A fitted model's guesses for possibly hypothetical materials.

With ML-r2SCAN, we obtain for YZnGaAu (P6_3mc, hexagonal) a formation energy with spin-orbit coupling of -0.66 eV/atom.
With ML-r2SCAN+U, we obtain for V4PdRu3F16 (P1) a largest atomic moment of 1.92 μB.